Surrogate-model predictions for known or invented materials (not first-principles results).

ML-r²SCAN on a learned potential's paths run on orthorhombic Ba₃AlGe₂ (space group Pnma), migration of the Ba vacancy, path: the easiest finished: barrier height for migration = 0.59 eV
ML-r2SCAN meta-GGA run on glassy silicon lanthanum oxynitride (La/(Si+La) = 0.26, N/(N+O) = 0.27) (remark: a learned potential made the glass) finished: formation energy E_f = -2.58 eV per atom
ML-HSE06 hybrid DFT run on amorphous Ge25Ga9Te55Se11 (remark: a learned potential made the glass) finished: estimated bandgap without tail states = 1.36 eV
ML-HSE06 with spin–orbit coupling run on Hg0.6875Zn0.1875Cd0.125Te/Cd0.6875Mg0.3125Se0.125Te0.875 on CdTe(001) (remark: this method failed a lab check) finished: ΔEv (first layer relative to the second layer) = 0.55 eV
ML-r2SCAN meta-GGA run on film of Nb₃V on a-SiO₂ (remark: a learned potential made the glass) finished: rigid work of separation = 2.34 J m-2
ML-r2SCAN meta-GGA run on tetragonal K₇Zr₁₇Ti₁₀C₂₈N (space group I4/mmm) finished: bulk elastic modulus = 115 GPa
ML-r2SCAN meta-GGA run on monoclinic Mg₃Se₂S (10-1) surface (space group C2) finished: surface formation energy = 0.56 J m-2
ML-r²SCAN+rVV10 run on glassy Bi₀.₃₁Sb₀.₁₄Se₀.₅₅ (remark: a learned potential made the glass) finished: Young modulus = 23.3 GPa
ML-r2SCAN meta-GGA run on tetragonal LaIn₄Ga₃ (space group P4/mmm) finished: estimated Eg = 0.00 eV
ML-r²SCAN+rVV10 with HSE06 band edges run on Pt(111) on CeO₂(111) finished: n-type Schottky barrier = 0.97 eV
ML-HSE06 hybrid DFT run on monoclinic Tc₂F₅ (space group C2/c) finished: estimated Eg = 1.40 eV
ML-r²SCAN+rVV10 with HSE06 band edges run on cubic GeTe(100)/YOF(0001) heterointerface finished: ΔEv (film relative to the substrate) = 3.24 eV